These calculated values have been blurred a little, so none is exact

Formula, Space group, System, Functional, Remark, Result
quartz-type GeO2, -, Cl on interstitial sites with charge +1, approximate HSE06, -, hopping barrier for long-range diffusion (along [0 0 1]) 1.07 eV
MgO, -, "S on interstitial sites in the +2 charge state, rock-salt", approximate r2SCAN, -, rate-limiting migration barrier (within the (1 1 1) plane) 0.82 eV
YF3, -, "interstitial Al atom carrying total charge +1, orthorhombic", approximate r2SCAN, -, migration barrier (along [0 1 0]) 0.99 eV
zinc-blende AlAs, -, Ga_Al with a neighbouring V_Al in charge state -3, approximate r2SCAN, -, migration enthalpy (in all three dimensions) 1.88 eV
garnet Y3Al5O12, -, "S_O with a neighbouring V_O, q = +2", approximate HSE06, -, migration barrier (in all three dimensions) 2.42 eV
BeO, P63mc, "interstitial Cr diffusion, wurtzite, charge +3, unpaired electrons: 3", approximate r2SCAN, -, long-range migration barrier (within the (0 0 1) plane) 2.7 eV
W, Im-3m, "germanium migration by the vacancy mechanism, bcc, on W's site, paired with a vacancy of W", approximate r2SCAN, -, migration barrier (in all three dimensions) 2.13 eV
SnO, -, "Ar interstitial with charge 0, tetragonal", approximate HSE06, "The lowest form's or the saddle's largest moves, in the smaller cell and then in HSE06, add up to over 0.8 Å, so HSE06's value is less sure", migration energy (within the (0 0 1) plane) 0.03 eV
SiC, P63mc, "Si-site Ge with an adjacent Si vacancy [-2], 4H, unpaired electrons: 2", approximate r2SCAN, -, activation energy for migration (within the (0 0 1) plane) 3.38 eV
CoSi2, Fm-3m, "H in interstitial configuration, fluorite-type", approximate r2SCAN, -, energy barrier for diffusion (excluding formation) (in all three dimensions) 0.08 eV
La2O3, -, "+5 state of P(i), hexagonal", approximate r2SCAN, "The lowest form's or the saddle's largest moves, in the smaller cell and then in HSE06, add up to over 0.8 Å, so HSE06's value is less sure", rate-limiting migration barrier (within the (0 0 1) plane) 2.63 eV
"crystalline InGaZnO4, with Ga and Zn ordered in rows", -, "S atom at an interstitial site, q = +2", approximate HSE06, -, long-range migration barrier (along [0 1 0]) 0.7 eV
monoclinic HfO2, -, Hf-site Mg with an adjacent Hf vacancy in charge state -6, approximate r2SCAN, "The guest and the vacancy have formal charges of one sign, so they may repel, and be kept together only by the definition", diffusion barrier (along [0 0 1]) 2.47 eV
LiTaO3, R3c, "migration of interstitial Ti, rhombohedral, charge +4", approximate r2SCAN, -, activation energy for migration (in all three dimensions) 3.59 eV
wurtzite AlN, -, B substituting Al and migrating via a Al vacancy carrying total charge -3, approximate r2SCAN, -, migration barrier (within the (0 0 1) plane) 2.06 eV
Ta, Im-3m, "interstitial C atoms, bcc", approximate r2SCAN, -, migration barrier (in all three dimensions) 1.38 eV